Estimated by a model fitted to DFT

Compound & Theory & Remark & Work of separation [J/m²] \\
\hline
Co(111) (Fm-3m) deposited on BaSnO$_{3}$(110) (Pm-3m) & ML-r2SCAN+rVV10 & this method failed a lab check: work of separation & 2.16 \\
Ti$_{5}$Te$_{4}$(110) (I4/m) deposited on AgAlTe$_{2}$(110) (I-42d) & ML-r2SCAN+rVV10 & this method failed a lab check: work of separation & 0.38 \\
NbGe$_{2}$(10-10) (P6$_{2}$22) deposited on Co$_{2}$B(101) (I4/mcm) & ML-r2SCAN+rVV10 & - & 3.68 \\
TaN(10-11) (P-6m2) deposited on YScO$_{3}$(001) (Pnma) & ML-r2SCAN+rVV10 & this method failed a lab check: work of separation & 2.53 \\
Fm-3m ZrC(100) on P4/nmm AcOCl(001) & ML-r2SCAN+rVV10 & this method failed a lab check: work of separation & 0.39 \\
Fddd TiGe2(010) on P63/mmc La(0001) & ML-r2SCAN+rVV10 & - & 2.35 \\
VIr$_{3}$(111) (Pm-3m) deposited on Ir(110) (Fm-3m) & ML-r2SCAN+rVV10 & - & 5.23 \\
Nb(110) (Im-3m) deposited on SnO$_{2}$(100) (P4$_{2}$/mnm) & ML-r2SCAN+rVV10 & this method failed a lab check: work of separation & 4.41 \\
SrCN$_{2}$(01-12) (R-3m) deposited on SnO$_{2}$(100) (P4$_{2}$/mnm) & ML-r2SCAN+rVV10 & - & 0.77 \\
V(110) (Im-3m) deposited on V$_{3}$Sn(111) (Pm-3n) & ML-r2SCAN+rVV10 & - & 4.48 \\
TaSi$_{2}$(0001) (P6$_{4}$22) deposited on Pt$_{3}$Te$_{4}$(0001) (R-3m) & ML-r2SCAN+rVV10 & - & 1.32 \\
Rh(111) (Fm-3m) deposited on WN(0001) (P-6m2) & ML-r2SCAN+rVV10 & - & 6.3 \\
Pb$_{3}$O$_{4}$(100) (Pbam) deposited on LaYO$_{3}$(100) (Pnma) & ML-r2SCAN+rVV10 & - & 1.11 \\
Ir(110) (Fm-3m) deposited on VB$_{2}$(10-12) (P6/mmm) & ML-r2SCAN+rVV10 & - & 5.42 \\
Cd(0001) (P6$_{3}$/mmc) deposited on CuRhO$_{2}$(01-12) (R-3m) & ML-r2SCAN+rVV10 & this method failed a lab check: work of separation & 1.38 \\
K(100) (Im-3m) deposited on YSe(100) (Fm-3m) & ML-r2SCAN+rVV10 & - & 0.33 \\
Sr$_{2}$NBr(10-14) (R-3m) deposited on BeTe(110) (F-43m) & ML-r2SCAN+rVV10 & - & 0.42 \\
Sr$_{2}$Ru$_{3}$O$_{10}$(100) (C2/m) deposited on CuAu(101) (P4/mmm) & ML-r2SCAN+rVV10 & - & 1.12 \\
Imm2 SrSi6N8(110) on P-3m1 MgCl2(0001) & ML-r2SCAN+rVV10 & - & 0.15 \\
ScAl$_{3}$(111) (Pm-3m) deposited on LaPd$_{3}$(100) (Pm-3m) & ML-r2SCAN+rVV10 & - & 3.72 \\
HfB$_{12}$(100) (Fm-3m) deposited on Gd$_{3}$NbO$_{7}$(010) (Cmcm) & ML-r2SCAN+rVV10 & this method failed a lab check: work of separation & 1.27 \\
I-4 Ni3P(110) on I-42d CuInTe2(110) & ML-r2SCAN+rVV10 & this method failed a lab check: work of separation & 1.24 \\
NaScO$_{2}$(10-14) (R-3m) deposited on Ca$_{3}$SiO(100) (Pnma) & ML-r2SCAN+rVV10 & - & 0.65 \\
NbIr$_{3}$(110) (Pm-3m) deposited on GaAs(100) (F-43m) & ML-r2SCAN+rVV10 & this method failed a lab check: work of separation & 3.33 \\
ZrTe(10-10) (P-6m2) deposited on Hf$_{3}$AlN(001) (Cmcm) & ML-r2SCAN+rVV10 & - & 1.52 \\
Na(110)/delafossite-type PtCoO$_{2}$(11−20) interface & ML-r2SCAN+rVV10 & this method has passed no lab check, and failed one on pairs that react & 1.6 \\
MgB$_{2}$(10-11) (P6/mmm) deposited on WTe$_{2}$(001) (Pmn2$_{1}$) & ML-r2SCAN+rVV10 & - & 0.54 \\
R-3m B13C2(0001) on P63/mmc TaS2(0001) & ML-r2SCAN+rVV10 & - & 2.17 \\
Fm-3m AcH2(110) on Cmc21 BaZnF4(010) & ML-r2SCAN+rVV10 & this method failed a lab check: work of separation & 1.25 \\
NbN(100) (Fm-3m) deposited on SiC$_{2}$N$_{4}$(100) (Pn-3m) & ML-r2SCAN+rVV10 & this method failed a lab check: work of separation & 1.51 \\
FePd(101) (P4/mmm) deposited on W$_{5}$Si$_{3}$(110) (I4/mcm) & ML-r2SCAN+rVV10 & - & 3.9 \\
PrPt$_{2}$(110) (Fd-3m) deposited on Cs$_{2}$O(10-14) (R-3m) & ML-r2SCAN+rVV10 & this method failed a lab check: work of separation & 1.44 \\